At the ML-r2SCAN meta-GGA level, RaAg2GeO4 (I222) shows an electronic contribution to the dielectric constant from r2SCAN of 4.32. According to ML-r2SCAN meta-GGA, Li3Na2Se6TlZn3 (C2/m) has an electronic contribution to the dielectric constant from r2SCAN of 5.69.